{"formula": "CoAl (110)/CaTiO₃ (001)", "xc": "ML-r2SCAN+rVV10 with HSE06 band edges", "Schottky barrier Φ_n [eV]": 0.15}
{"formula": "Zn (0001)/KTaO₃ (110)", "xc": "ML-r2SCAN+rVV10 with HSE06 band edges", "Schottky barrier Φ_n [eV]": -0.46}
{"formula": "Cu (111)/La₂SiO₅ (−101)", "xc": "ML-r2SCAN+rVV10 with HSE06 band edges", "Schottky barrier Φ_n [eV]": 2.84}
{"formula": "Ag(001) on BaWO4(101) (scheelite structure)", "xc": "ML-r2SCAN+rVV10 with HSE06 band edges", "Schottky barrier Φ_n [eV]": 2.66}
{"formula": "CuAu (101)/Sr-terminated SrHfO₃ (010)", "xc": "ML-r2SCAN+rVV10 with HSE06 band edges", "Schottky barrier Φ_n [eV]": 3.04}
{"formula": "Ag (111)/Li-terminated LiAlO₂ (101)", "xc": "ML-r2SCAN+rVV10 with HSE06 band edges", "Schottky barrier Φ_n [eV]": 3.13}
{"formula": "Cu3Au(111) on KTaO3(110) (cubic perovskite structure)", "xc": "ML-r2SCAN+rVV10 with HSE06 band edges", "Schottky barrier Φ_n [eV]": -0.29}
{"formula": "Sb (0001)/GaPO₄ (01−12)", "xc": "ML-r2SCAN+rVV10 with HSE06 band edges", "Schottky barrier Φ_n [eV]": 2.20}